Estimates from a network trained on simulations for possibly hypothetical materials (not simulated directly)

We ran ML-DFT-r2SCAN on ZrTiCuIn (space group Pma2) and found that its spin polarisation of the current is -8 %.
We ran ML-DFT-r2SCAN on Mg2PtSn (space group P6_3/mmc, no. 194) and found that its average sound speed v_avg is 2.6 km/s.
When CdP2Rb2S6 (space group P2_1/c, no. 14) is calculated with ML-DFT-HSE06, the estimated direct band gap is 3.8 eV.
When Ga3Sc2Sn3 (space group Pmmm, no. 47) is calculated with ML-DFT-r2SCAN, the resistivity scaling figure of merit ρλ for the best axis is 11 ×10⁻¹⁶ Ω m².
When La2O6RuSr (space group P2_1/c, no. 14) is calculated with ML-DFT-r2SCAN, the MFA critical temperature Tc is 12 K.
When Cr3Te16Ti7 (space group Cm, no. 8) is calculated with ML-DFT-r2SCAN, the energy advantage of parallel spin alignment over the best alternative arrangement is 4 meV per magnetic atom.
We ran ML-DFT-r2SCAN on Bi2MgO4 (space group I4_1, no. 80) and found that its density of states effective mass of holes is 6 mₑ.
We ran ML-r2SCAN with HSE06 band edges on the Nb3In/diamond(111) interface (remark: this method failed a lab check) and found that its EF − Ev at the interface is 1.3 eV.
We ran ML-DFT-r2SCAN on CrCa4Ga4Al4 (space group I4/mmm) and found that its abs((N_↑ − N_↓)/(N_↑ + N_↓)) at EF is 3 %.
We ran ML-DFT-r2SCAN on DyGa3Zn4 (space group C2/m, no. 12) and found that its volume-normalized absorption cross section of a small nanosphere in water (700–1350 nm) is 3.4 μm²/μm³.
We ran ML-r2SCAN shifted to the HSE06 gap on AgO6SbW (space group P-31c, no. 163) and found that its estimated energy difference ΔE (absorption onset minus band gap) is 0.37 eV.
We ran ML-r2SCAN+rVV10 shifted to the HSE06 gap on Br2Cl2CsEuRb (space group P-1, no. 2) and found that its estimated energy difference ΔE (absorption onset minus band gap) is 0.23 eV.
We ran ML-DFT-r2SCAN on AgPd3Rh (space group C2/m, no. 12) and found that its formation energy E_f calculated with spin–orbit coupling (SOC) is 0.0 eV per atom.
We ran ML-DFT-r2SCAN on AlHoRh (space group P-62m, no. 189) and found that its R(650 nm) is 53 %.
When V3Co9SiNi36Au4 (space group I4/m) is calculated with ML-DFT-r2SCAN, the reflectivity at the dip is 63 %.
We ran ML-DFT-r2SCAN on Ga3Ge2Hf2 (space group C2, no. 5) and found that its ε2 at 5 eV excluding the intraband (Drude) term is 12.